Rough figures, taken from calculations and perturbed at random

Compound  Space group  System  Method  Remark  Result
zircon-type ZrSiO4  No. 141  Ru(i) diffusion, charge state +1, unpaired electrons: 1  approximate r²SCAN  If the spin changes on the way, to 3 unpaired electrons, the barrier in r2SCAN could be as low as 1.00 eV; If the spin changes on the way, to 3 unpaired electrons, the barrier in HSE06 could be as low as 1.02 eV  migration energy along at least the [0 0 1] direction 1.37 eV
fcc Ag  No. 225  vacancy-mediated Nb diffusion on the Ag sublattice  approximate r²SCAN  -  migration barrier for 3D diffusion 1.27 eV
fcc Rh  No. 225  vacancy-mediated Au diffusion on the Rh sublattice  approximate r²SCAN  -  migration barrier for 3D diffusion 2.04 eV
zinc-blende InP  No. 216  vacancy-mediated As diffusion on the P sublattice, charge state -1  approximate r²SCAN  -  migration barrier for 3D diffusion 2.33 eV
diamond-cubic Si  No. 227  B(i) diffusion, charge state -1  approximate r²SCAN  -  migration barrier for 3D diffusion 0.88 eV
Sc2O3  Ia-3  Ti migration by the vacancy mechanism, bixbyite, on Sc's site, paired with a vacancy of Sc, charge -2  approximate HSE06  -  migration barrier for 3D diffusion 3.25 eV
zinc-blende BAs  No. 216  Au(i) diffusion, charge state -1  approximate r²SCAN  -  migration energy in the (1 1 -1) plane 2.21 eV
bixbyite In2O3  No. 206  vacancy-mediated La diffusion on the In sublattice, charge state -3  approximate r²SCAN  -  migration barrier for 3D diffusion 2.68 eV
4H-SiC  No. 186  interstitial vanadium diffusion, charge state 0, unpaired electrons: 1  approximate r²SCAN  The lowest form's or the saddle's largest moves, in the smaller cell and then in HSE06, add up to over 0.8 Å, so HSE06's value is less sure  migration energy in the (0 0 1) plane 3.22 eV
hexagonal BN  No. 194  P(i) diffusion, charge state +1, unpaired electrons: 2  approximate r²SCAN  -  migration energy in the (0 0 1) plane 0.11 eV
ordered zinc-blende In0.5Ga0.5As  No. 115  vacancy-mediated N diffusion on the As sublattice, charge state +1  approximate r²SCAN  -  migration barrier along [1 0 0] 2.6 eV
rock-salt MgO  No. 225  vacancy-mediated Cu diffusion on the Mg sublattice, charge state -2, unpaired electrons: 1  approximate r²SCAN  The lowest form has the vacancy as far from the guest as the definition allows, so they may repel, and be kept together only by the definition  migration barrier for 3D diffusion 2.53 eV
bulk 2H-WS2  No. 194  Br(i) diffusion, charge state +1  approximate r²SCAN  -  migration energy in the (0 0 1) plane 0.57 eV
zinc-blende GaAs  No. 216  vacancy-mediated Sn diffusion on the Ga sublattice, charge state -2  approximate r²SCAN  -  migration barrier for 3D diffusion 1.88 eV
α-quartz GeO2  No. 152  Fe(i) diffusion, charge state +2, unpaired electrons: 4  approximate r²SCAN  -  migration barrier along [0 0 1] 0.64 eV
diamond-cubic Ge  No. 227  Cr(i) diffusion, charge state +1, unpaired electrons: 5  approximate HSE06  -  migration barrier for 3D diffusion 0.03 eV
zinc-blende ZnSe  No. 216  Zr(i) diffusion, charge state +1, unpaired electrons: 3  approximate r²SCAN  The search reached its limit of time before it had tried every likely hop, so a lower path is likelier than usual; If the spin changes on the way, to 1 unpaired electrons, the barrier in r2SCAN could be as low as 0.78 eV  migration barrier for 3D diffusion 1.76 eV
hcp Co  No. 194  vacancy-mediated Ag diffusion on the Co sublattice  approximate r²SCAN  -  migration energy in the (0 0 1) plane 0.35 eV
SiO2  P3221  Na migration by the interstitial mechanism, α-quartz, charge +1  approximate HSE06  -  migration barrier along [0 0 1] 0.33 eV
rhombohedral LiTaO3  No. 161  Ni(i) diffusion, charge state +2, unpaired electrons: 2  approximate r²SCAN  -  migration energy in the (0 0 1) plane 2.06 eV
Al2O3  R-3c  Cl migration by the vacancy mechanism, corundum, on O's site, paired with a vacancy of O, charge +1  approximate r²SCAN  At the highest saddle the closed shell isn't the lowest electronic state  migration energy in the (0 0 1) plane 5 eV
fcc Ir  No. 225  B(i) diffusion  approximate r²SCAN  -  migration barrier for 3D diffusion 2.21 eV
β-Ga2O3  No. 12  vacancy-mediated Si diffusion on the Ga sublattice, charge state -2  approximate r²SCAN  r2SCAN's barrier changed by +0.40 eV from the smaller supercell to the larger, so it may not be converged in the cell's size  migration energy in the (1 0 0) plane 2.66 eV
C  Fd-3m  S migration by the vacancy mechanism, diamond-cubic, on C's site, paired with a vacancy of C, charge 0  approximate HSE06  The program warned of excitonic_instability at the lowest form or on the highest hop, so an electronic state may not be the lowest  migration barrier for 3D diffusion 8.13 eV
HfO2  P21/c  P migration by the interstitial mechanism, monoclinic, charge -1  approximate HSE06  -  migration energy in the (1 0 0) plane 1.81 eV
ZnS  F-43m  O migration by the vacancy mechanism, zinc-blende, on S's site, paired with a vacancy of S, charge +2  approximate HSE06  -  migration barrier for 3D diffusion 1.94 eV
CaF2  Fm-3m  As migration by the interstitial mechanism, fluorite-type, charge -1  approximate r²SCAN  -  migration energy in the (1 1 1) plane 0.79 eV
zinc-blende AlAs  No. 216  Cr(i) diffusion, charge state +1, unpaired electrons: 5  approximate r²SCAN  -  migration barrier for 3D diffusion 0.96 eV
La2O3  P-3m1  Ca migration by the vacancy mechanism, hexagonal, on La's site, paired with a vacancy of La, charge -4  approximate r²SCAN  The guest and the vacancy have formal charges of one sign, so they may repel, and be kept together only by the definition  migration energy in the (0 0 1) plane 1.01 eV
wurtzite GaN  No. 186  Zn(i) diffusion, charge state +2  approximate r²SCAN  -  migration energy in the (0 0 1) plane 0.58 eV
Cu  Fm-3m  Pt migration by the vacancy mechanism, fcc, on Cu's site, paired with a vacancy of Cu  approximate r²SCAN  -  migration barrier for 3D diffusion 0.99 eV
ZnTe  F-43m  Al migration by the interstitial mechanism, zinc-blende, charge +1  approximate r²SCAN  -  migration barrier for 3D diffusion 1.37 eV